Estimated by a model fitted to DFT

When YGa2 (10-11) deposited on AlGaN2 (010) [wurtzite (10-10)] is calculated with ML-r²SCAN+rVV10 (remark: this method failed a lab check: work of separation), the work of separation (WoS) is 1.82 J/m2. When YSi (010) deposited on YOF (01-12) is calculated with ML-r²SCAN+rVV10 (remark: this method failed a lab check: work of separation), the work of separation (WoS) is 1.06 J/m2. We ran ML-r²SCAN+rVV10 on PtS (110) deposited on V2O5 (001) and found that its work of separation (WoS) is 0.46 J/m2. When Pt2Si (112) deposited on Ag (111) is calculated with ML-r²SCAN+rVV10, the work of separation (WoS) is 2.4 J/m2. We ran ML-r²SCAN+rVV10 on LuMg (100) deposited on CaCN2 (01-12) (remark: this method failed a lab check: work of separation) and found that its work of separation (WoS) is 1.17 J/m2. We ran ML-r²SCAN+rVV10 on I4/mcm Co2B(101) on Pnma IrSi(101) and found that its work of separation (WoS) is 3.89 J/m2. When Pm-3m TmAu(110) on I4/mmm Sm2O2Te(103) is calculated with ML-r²SCAN+rVV10 (remark: this method failed a lab check: work of separation), the work of separation (WoS) is 1.5 J/m2. When CuAu (101) deposited on monoclinic Al2O3 (100) is calculated with ML-r²SCAN+rVV10 (remark: this method failed a lab check: work of separation), the work of separation (WoS) is 0.6 J/m2. We ran ML-r²SCAN+rVV10 on KPrO2 (10-14) deposited on HfSe3 (001) and found that its work of separation (WoS) is 0.65 J/m2. When Hf (10-10) deposited on YbIn (100) is calculated with ML-r²SCAN+rVV10, the work of separation (WoS) is 2.85 J/m2. We ran ML-r²SCAN+rVV10 on NaYS2 (10-14) deposited on Ba2SnO4 (001) and found that its work of separation (WoS) is 1.19 J/m2. When DyCl3 (001) deposited on SrTiO3 (100) is calculated with ML-r²SCAN+rVV10, the work of separation (WoS) is 0.41 J/m2. When Lu (0001) deposited on Cu2GeTe3 (101) is calculated with ML-r²SCAN+rVV10, the work of separation (WoS) is 2.38 J/m2. When Fe3Al2Si4 (010) deposited on InBi (102) is calculated with ML-r²SCAN+rVV10, the work of separation (WoS) is 1.75 J/m2. When YSi (010) deposited on VN (100) is calculated with ML-r²SCAN+rVV10, the work of separation (WoS) is 1.87 J/m2. We ran ML-r²SCAN+rVV10 on Zr5Al3C (10-10) deposited on PrScO3 (100) (remark: this method failed a lab check: work of separation) and found that its work of separation (WoS) is 2.02 J/m2. We ran ML-r²SCAN+rVV10 on Im-3m Li(100) on Fm-3m BaTe(100) (remark: this method failed a lab check: work of separation) and found that its work of separation (WoS) is 0.53 J/m2. We ran ML-r²SCAN+rVV10 on Fm-3m ZrN(100) on P-421m BaS3(001) (remark: this method failed a lab check: work of separation) and found that its work of separation (WoS) is 1.39 J/m2. When AuZn (100) deposited on Co2Si (100) is calculated with ML-r²SCAN+rVV10, the work of separation (WoS) is 3.68 J/m2. We ran ML-r²SCAN+rVV10 on Pb (110) deposited on CaMgC2O6 (10-11) (remark: this method failed a lab check: work of separation) and found that its work of separation (WoS) is 0.34 J/m2. When BeO (10-10) deposited on GeSe (100) is calculated with ML-r²SCAN+rVV10, the work of separation (WoS) is 0.39 J/m2. When Sr (0001) deposited on CoSi (110) is calculated with ML-r²SCAN+rVV10, the work of separation (WoS) is 2.09 J/m2. We ran ML-r²SCAN+rVV10 on PtCoO2 (01-12) deposited on Sr (0001) and found that its work of separation (WoS) is 2.39 J/m2. When Ni (100) deposited on TiSb2 (110) is calculated with ML-r²SCAN+rVV10, the work of separation (WoS) is 3.35 J/m2.